Surrogate-model predictions for real and hypothetical materials

According to ML-HSE06, LaIn3(BO3)4 (space group R32) has an ion-clamped dielectric constant of 3.25.

At the ML-r2SCAN level, Sc solute in Ir at 600 K shows a grain boundary segregation free energy of -0.61 eV.